VRu$_2$ (space group Pnma)
functional: ML-HSE06
estimated VBM–CBM gap: 0.00 eV

Hg$_3$Re$_8$Se$_{16}$ (space group P$\bar{1}$)
functional: ML-HSE06
estimated VBM–CBM gap: 1.38 eV

Te3H16Se14S (space group P4)
functional: ML-HSE06
estimated VBM–CBM gap: 2.37 eV

InPaN$_2$ (space group R3m)
functional: ML-HSE06
estimated VBM–CBM gap: 1.70 eV

Sr2Ti3O8 (space group C2/m)
functional: ML-DD-r2SCANH
estimated VBM–CBM gap: 5.24 eV

C$_{30}$H$_{24}$N$_4$O$_2$ (space group P1)
functional: ML-HSE06
estimated VBM–CBM gap: 3.57 eV

Ba$_2$GdV$_3$O$_{11}$ (space group P2$_1$/c)
functional: ML-HSE06
estimated VBM–CBM gap: 4.96 eV

Tl$_4$Zn$_2$In$_7$Cl$_{25}$ (space group P2$_1$)
functional: ML-HSE06
estimated VBM–CBM gap: 3.33 eV

Ni$_4$GeAs (space group Pnma)
functional: ML-HSE06
estimated VBM–CBM gap: 0.00 eV

Ra3CdGe2O8 (space group P-3m1)
functional: ML-HSE06
estimated VBM–CBM gap: 4.44 eV

K2Mg3I8 (space group C2/m)
functional: ML-GW (G0W0 from HSE06)
estimated VBM–CBM gap: 5.87 eV

BeB$_2$ON$_2$ (space group Cmc2$_1$)
functional: ML-HSE06
estimated VBM–CBM gap: 7.55 eV

ordered BeSn$_{0.5}$Si$_{0.5}$P$_2$ (space group I$\bar{4}$)
functional: ML-HSE06
estimated VBM–CBM gap: 1.57 eV

SrYAuSe$_2$S (space group Cmcm)
functional: ML-HSE06
estimated VBM–CBM gap: 2.07 eV

Ba$_3$RaSc$_4$In$_4$O$_{16}$ (space group P$\bar{1}$)
functional: ML-HSE06
estimated VBM–CBM gap: 4.13 eV

Sr$_6$YCr(BO$_3$)$_6$ (space group R$\bar{3}$)
functional: ML-HSE06
estimated VBM–CBM gap: 5.42 eV

AcFe4Bi3O12 (space group P1)
functional: ML-HSE06
estimated VBM–CBM gap: 3.35 eV

Mg9Be6O4P7F (space group P1)
functional: ML-GW (G0W0 from r2SCAN)
estimated VBM–CBM gap: 2.93 eV

Sr$_4$Nb$_3$SbO$_{12}$ (space group Im$\bar{3}$m)
functional: ML-HSE06
estimated VBM–CBM gap: 0.00 eV

LaSb3Te6 (space group P21/m)
functional: ML-HSE06
estimated VBM–CBM gap: 0.75 eV

PbSeO$_3$ (space group P2$_1$/m)
functional: ML-DD-r2SCANH with spin-orbit coupling
estimated VBM–CBM gap: 4.62 eV

CuSnO$_3$ (space group R$\bar{3}$c)
functional: ML-HSE06
estimated VBM–CBM gap: 2.89 eV

C5H9NO2PbSe (space group P21)
functional: ML-HSE06
estimated VBM–CBM gap: 3.70 eV

Rb3CsBr4 (space group I4/mmm)
functional: ML-HSE06
estimated VBM–CBM gap: 5.45 eV